At the ML-r2SCAN+rVV10 with HSE06 band edges level, the NbAs2(10-1)/Ga2Te5(100) interface (remark: this method failed a lab check) shows an n-SBH of 0.69 eV.
At the ML-r2SCAN+rVV10 with HSE06 band edges level, the Hf5Ge3(0001)/CaI2(0001) interface (remark: this method failed a lab check) shows an n-SBH of 0.49 eV.
According to ML-r2SCAN+rVV10 with HSE06 band edges, the CrB4(101)/Bi4Si3O12(100) interface (remark: this method failed a lab check) has an n-SBH of 2.36 eV.
According to ML-r2SCAN+rVV10 with HSE06 band edges, the HfTe3(101)/RuGa2(111) interface (remark: this method failed a lab check) has an n-SBH of 0.82 eV.
According to ML-r2SCAN+rVV10 with HSE06 band edges, P63/mmc Cr2AlC(0001) on Fd-3m C(110), fit 3 (remark: this method failed a lab check) has an n-SBH of 4.41 eV.
At the ML-r2SCAN+rVV10 with HSE06 band edges level, the HfH2(101)/PdSe(110) interface (remark: this method failed a lab check) shows an n-SBH of 0.11 eV.
According to ML-r2SCAN+rVV10 with HSE06 band edges, the Ta3B2(100)/ZnSnP2(110) interface (remark: this method failed a lab check) has an n-SBH of 0.88 eV.
According to ML-r2SCAN+rVV10 with HSE06 band edges, the Ag(111)/Ca3SiO(100) interface (remark: this method failed a lab check) has an n-SBH of 0.84 eV.
At the ML-r2SCAN+rVV10 with HSE06 band edges level, the V3S(100)/RbCaF3(110) interface (remark: this method failed a lab check) shows an n-SBH of 1.88 eV.
According to ML-r2SCAN+rVV10 with HSE06 band edges, the Ru(10-10)/NaRhO2(0001) interface (remark: this method failed a lab check) has an n-SBH of 2.16 eV.
According to ML-r2SCAN+rVV10 with HSE06 band edges, the Ir2Si(001)/AgGaTe2(101) interface (remark: this method failed a lab check) has an n-SBH of 0.64 eV.
According to ML-r2SCAN+rVV10 with HSE06 band edges, the InTe(111)/hexagonal MoTe2(0001) interface (remark: this method failed a lab check) has an n-SBH of 0.34 eV.
According to ML-r2SCAN+rVV10 with HSE06 band edges, the ZrRh3(100)/LiCl(100) interface (remark: this method failed a lab check) has an n-SBH of 3.20 eV.
According to ML-r2SCAN+rVV10 with HSE06 band edges, the tetragonal MoO2(100)/GdGaO3(110) interface (remark: this method failed a lab check; 4f levels left out) has an n-SBH of 2.59 eV.
According to ML-r2SCAN+rVV10 with HSE06 band edges, the HfRu(111)/BaCO3(001) interface (remark: this method failed a lab check) has an n-SBH of 1.21 eV.
According to ML-r2SCAN+rVV10 with HSE06 band edges, P4/mmm MnGa(001) on Pnma YScO3(001) (remark: this method failed a lab check) has an n-SBH of 2.41 eV.